Estimates, from a fitted model

Columns: ML-estimated C_44 [GPa]; ML-estimated volume per atom [Å^3]; ML-estimated melting point [K]
Ca2Sc4Co2Si5 = 66 18.30 1708
NbCoFe = 100 13.11 1644
AsO4Sc = 78 11.30 1714
Ti0.92C0.08 [Im-3m] = 63 16.62 1737
Al0.9Zn0.1 = 35 16.74 840
TiC0.8736N0.0364 [Fm-3m] = 180 10.65 3166
Mo3Sb6.12Te0.88 = 70 22.4 1462
Na13TaWI6O9 = 16 21.6 1025